The following values are all machine-learning estimates of the named functional's results, rather than calculations or measurements. Some random noise has been added.

The ML-r²SCAN prediction for the segregation energy (best interface site versus semiconductor bulk, negative values favour pile-up) of Pt (fcc) on SiGe (100) with the Sc_i defect at the interface (remark: an idealized interface) is -3.4 eV.
Density functional theory with ML-r²SCAN puts the bulk-to-interface segregation energy for an interstitial O atom at the interface of CoAl on Si (100) (remark: an idealized interface) at -0.6 eV.
ML-r²SCAN segregation energy (best interface site versus semiconductor bulk, negative values favour pile-up) for interstitial Ta at an interface site in the Ni3Ge (Cu3Au type)/Ge (110) stack (remark: an idealized interface): -3.01 eV.
Here the dopant segregation energy (positive if the dopant prefers the semiconductor interior to every interface site) for a single Mo interstitial at the plane of contact between Ir2Si and SiGe (100) (remark: an idealized interface) is given by ML-r²SCAN as -1.8 eV.
The ML-r²SCAN segregation energy per dopant atom for a substitutional P atom located at the Si (111)/Hf5Si3 boundary (remark: an idealized interface) is -1.2 eV.
If ML-r²SCAN is used for an extra Li atom between lattice sites sitting between the Hf5Ge3 film and the Si (100) surface (remark: an idealized interface), the resulting interfacial segregation energy is about -0.3 eV.
The short answer is that the ML-r²SCAN best-site segregation energy (interface minus semiconductor interior) for a single Zn interstitial at the boundary between Si (111) and a film of TiC (remark: an idealized interface) is about -2.2 eV.
With exchange and correlation described by ML-r²SCAN, the interfacial dopant segregation energy for an interface between a-CaO and Si (100) containing a single Cl interstitial (remark: an idealized interface; a learned potential made the glass) is about -6.6 eV.
ML-r²SCAN | S at a site normally held by Si at the interface of a-SiO1.22N0.52 on Si (100) (remark: an idealized interface; a learned potential made the glass) | bulk-to-interface transfer energy (dopant energy at the best interface site minus that in the semiconductor) | -1.6 eV
At the ML-r²SCAN level, the segregation energy (minimum dopant energy over interface sites minus its energy within the semiconductor) for PdSn4 (relaxed from COD 1536196) on Si (110) with Zr at an interstitial site at the interface (remark: an idealized interface) is -2.3 eV.
In ML-r²SCAN, the dopant segregation energy associated with the La/Si (100) heterointerface hosting substitutional Se (remark: an idealized interface) is -3.05 eV.
Using ML-r²SCAN, we find that the segregation energy (dopant energy at the best interface site minus that inside the semiconductor) for an interstitial Ru atom at the buried interface of Er5Si3 (Mn5Si3 type)-covered Si (111) (remark: an idealized interface) is -2.6 eV.
Applied to the B-on-Si substitution where a-HfTiO4 meets Si (100) (remark: an idealized interface; a learned potential made the glass), ML-r²SCAN gives the segregation energy per dopant atom as -0.61 eV.
The ML-r²SCAN result for the interface segregation energy (lowest-energy interface site minus semiconductor bulk site) of a single Cl interstitial sitting between the Sc3Si5 (AlB2 type with ordered vacancies) film and the Ge (100) surface (remark: an idealized interface) is -4.23 eV.
Note on substitutional N at an interface site in the MgIn (relaxed from COD 1538230)/Si (100) stack (remark: an idealized interface): energy of segregation (dopant at the optimal interface site minus dopant in the semiconductor) with ML-r²SCAN is -2.7 eV.
Question: For Te on a host lattice site at the a-Al2Hf2O7/Si (100) interface (remark: an idealized interface; a learned potential made the glass), what is the dopant segregation energy (best interface site relative to the semiconductor interior, negative if the interface is preferred) in ML-r²SCAN? Answer: about -0.9 eV.
